Estimates, from a fitted model

# ML-estimated volume per atom [Å³ per atom]; ML-estimated Debye temperature [kelvin]; ML-estimated formation enthalpy per atom [eV per atom]; ML-estimated bulk modulus B [gigapascals]; ML-estimated linear thermal expansion coefficient [ppm/K]
AgAlCs<sub>2</sub>F<sub>6</sub> is 17.1, 242, -3.06, 44.7, 23
Be<sub>2</sub>SrGe<sub>2</sub> is 17.4, 403, -0.35, 70, 14
P4C4H10N is 11.9, 261, 0.03, 8.6, 28
Pm-3m Sc0.85Hf0.15Ag is 19.8, 258, -0.26, 89, 15
C5H9Cl3.25Br0.75Hg2NO2 is 14.0, 177, -0.39, 12.0, 30
TlSc is 23, 197, -0.43, 68, 18
HgFe<sub>2</sub>C<sub>8</sub>O<sub>8</sub> is 16.9, 271, -0.67, 33.1, 7.5
AgCaN is 16.7, 332, -0.49, 86, 14
NdB<sub>5</sub>IS<sub>11</sub> is 23, 235, -0.76, 22.3, 15
Rh<sub>3</sub>H<sub>20</sub> is 7.9, 322, 0.15, 19.7, 26
Y3As2O6I3 is 21, 230, -2.43, 41.5, 16
Pbam Ce<sub>4</sub>Ge<sub>4</sub>O<sub>11</sub> is 14.2, 387, -2.88, 106, 11
KCu<sub>1.85</sub>Ag<sub>0.15</sub>Se<sub>2</sub> is 22, 200, -0.60, 38.1, 29
Zr3H10P2Cl2 is 13.2, 328, -0.66, 25.2, 18
H4PtC2F2 is 10.6, 205, -0.56, 14.4, 27
ZnAlCsSe<sub>3</sub> is 30, 173, -1.24, 21.3, 22
O0.25N0.75 is 13.7, 206, 0.37, 8.1, 35
Pbam Na3Ag3.88Cu0.12S4 is 21, 220, -0.62, 39.0, 27
Cm VK<sub>3</sub>AsO<sub>8</sub> is 15.9, 304, -1.96, 32.8, 31
Si<sub>3</sub>H<sub>2</sub>Ag<sub>2</sub>O<sub>8</sub> is 12.1, 356, -2.12, 54, 12
Cu<sub>3</sub>GeH<sub>6</sub>C<sub>2</sub>S<sub>4</sub>O is 14.1, 270, -0.30, 23.6, 17
BiH9C3SBr2 is 14.2, 172, -0.14, 11.5, 28
I4mm OsScSi<sub>3</sub> is 15.4, 417, -0.59, 162, 9
Au<sub>2</sub>BaSiO<sub>4</sub> is 16.1, 213, -1.99, 65, 11